Estimated by a model fitted to DFT

ML-predicted HSE06 run on crystalline InGaZnO4, with Ga and Zn ordered in rows, Sn on the Zn site beside a Li atom occupying an In site finished: binding energy (positive if they attract) (Fermi level at the conduction band's bottom) = 1.39 eV
surrogate HSE06 run on bixbyite In2O3 (Ia-3), empty O lattice site next to S on the O sublattice finished: Fermi-level-dependent binding energy at the host's own trapped hole's level = -2.74 eV
ML-predicted HSE06 run on fluorite CeO2, F on O's site next to a vacancy of O finished: binding energy (positive if they attract) (between neutral defects) = 0.03 eV
ML-predicted HSE06 run on Si2N2O (Cmc21), substitutional P on the Si site adjacent to Sb at a site normally held by Si finished: energy released by the reaction P_Si(+1) + Sb_Si(-1) → P_Si–Sb_Si(0) = 1.36 eV
ML-estimated HSE06 run on α-quartz SiO2, Nb on Si's site next to Zn on Si's site finished: reaction energy gain for Nb_Si(+1) + Zn_Si(-1) → Nb_Si–Zn_Si(0) = 1.6 eV
ML-estimated HSE06 run on wurtzite GaN (P63mc), complex of an extra Mn atom between lattice sites and the Ga_i defect at nearest-neighbour separation finished: binding energy of the neutral pair = 1.23 eV
estimated HSE06 run on 2H-WSe2 (P63/mmc), single Zr atom replacing W and the Ti-on-W substitution side by side finished: pair binding energy at total charge -2 = -0.14 eV
estimated HSE06 run on 3C-SiC, Al on Si's site next to Bi on Si's site finished: binding energy (positive if they attract) (Al_Si(-1) + Bi_Si(+1) → Al_Si–Bi_Si(0)) = 0.45 eV
ML-HSE06 run on zinc-blende BAs, germanium at a boron site next to a Cu_i interstitial finished: energy lowering upon pairing, Ge_B(+1) + Cu_i(-1) → Ge_B–Cu_i(0) = 0.73 eV
estimated HSE06 run on wurtzite AlN, Sr_Al substitutional defect next to a single Ni interstitial finished: binding energy when E_F lies at the valence band's top = 0.01 eV
surrogate HSE06 run on silicon, complex of a copper interstitial and a fluorine interstitial finished: pair binding energy (Cu_i(+1) + F_i(+1) → Cu_i–F_i(+2)) = -0.2 eV
estimated HSE06 run on α-Al2O3, Fe on the Al site next to La replacing an Al atom finished: energy released by the reaction Fe_Al(0) + La_Al(0) → Fe_Al–La_Al(0) = 0.31 eV
estimated HSE06 run on anatase TiO2, boron atom occupying a titanium site paired with a fluorine atom at an interstitial site finished: binding energy (positive if they attract) (between neutral defects) = 1.11 eV
ML-predicted HSE06 run on cubic diamond (C), Al on C's site next to Pd on C's site finished: binding energy of the neutral pair = 3.03 eV
ML-predicted HSE06 run on In0.5Ga0.5As, with In and Ga in alternate (001) planes (the real alloy is mostly random), Cd on In's site next to Ta on Ga's site finished: binding energy (positive if they attract) (Cd_In(-1) + Ta_Ga(+2) → Cd_In–Ta_Ga(+1)) = 0.52 eV
ML-estimated HSE06 run on bromellite (BeO), substitutional I on the O sublattice paired with an extra, interstitial Cu atom finished: binding energy of the pair in charge state 0 = 2.16 eV
ML-HSE06 run on zinc-blende InP (F-43m), one Sn atom in place of a host In atom in the first coordination shell of one Fe atom in place of a host In atom finished: binding energy for Fe_In(0) + Sn_In(+1) → Fe_In–Sn_In(+1) = -0.01 eV
ML-HSE06 run on polar orthorhombic HfO2, nearest-neighbor pair of a vacancy on the O site and substitutional K on the Hf sublattice finished: binding energy associated with K_Hf(-3) + v_O(0) → K_Hf–v_O(-3) = 0.7 eV
ML-predicted HSE06 run on bulk 2H-MoS2, Al at a site normally held by Mo adjacent to substitutional Ti on the Mo site finished: complex binding energy with E_F at mid-gap = -0.33 eV
ML-estimated HSE06 run on bixbyite Sc2O3, Nb_Sc substitution next to substitutional Se on the O sublattice finished: charge-conserving binding energy for Nb_Sc(+2) + Se_O(0) → Nb_Sc–Se_O(+2) = 0.44 eV
surrogate HSE06 run on zinc-blende ZnTe, Ga-on-Zn substitution and an extra Mn atom between lattice sites side by side finished: binding energy (positive if they attract) (Ga_Zn(+1) + Mn_i(-1) → Ga_Zn–Mn_i(0)) = 0.63 eV
ML-HSE06 run on bulk hexagonal BN, Fe_i defect directly beside the Mn_B substitutional defect finished: E_B (neutral) = 3.06 eV
ML-HSE06 run on hexagonal GeO2, Nb at a site normally held by Ge as a nearest neighbour of Ge substituting for O finished: E_B (neutral) = 2.17 eV
ML-estimated HSE06 run on diamond-cubic Ge (Fd-3m), one Be atom in place of a host Ge atom as a nearest neighbour of one Co atom in an interstitial position finished: binding energy (positive if they attract) (Fermi level at the conduction band's bottom) = 0.82 eV
estimated HSE06 run on β-Ga2O3 (C2/m), Re_Ga-H_i complex finished: binding energy of the +3 complex = -0.7 eV
estimated HSE06 run on m-ZrO2, single Si atom replacing Zr adjacent to Ba at a site normally held by Zr finished: binding energy (positive if they attract) (between neutral defects) = 1.8 eV
ML-HSE06 run on tetragonal SrTiO3, substitutional Si on the Ti site with the P_Sr substitutional defect as its nearest neighbour finished: pair binding energy for a Fermi level at mid-gap = 0.28 eV
ML-predicted HSE06 run on 2H-WS2, Re-on-W substitution immediately neighbouring substitutional In on the W site finished: stabilization energy of the pair in In_W(-1) + Re_W(+1) → In_W–Re_W(0) = 0.49 eV
surrogate HSE06 run on rock-salt MgO, nearest-neighbour configuration of Sn on the Mg sublattice and the Y_Mg substitutional defect finished: binding energy (positive if they attract) (Fermi level at the valence band's top) = -0.86 eV
surrogate HSE06 run on hexagonal La2O3, substitutional As on the O sublattice paired with F on the O site finished: stabilization energy of the pair in As_O(-1) + F_O(-1) → As_O–F_O(-2) = 0.59 eV
ML-HSE06 run on SiGe, ordered as zinc blende (the real alloy is random), P_Ge-Ru_Si complex finished: binding energy (Fermi level at the valence band's top) = -0.29 eV
estimated HSE06 run on zinc-blende ZnS, complex of Ta on the Zn site and a Zr_Zn substitution finished: binding energy (positive if they attract) (Fermi level at the conduction band's bottom) = 0.2 eV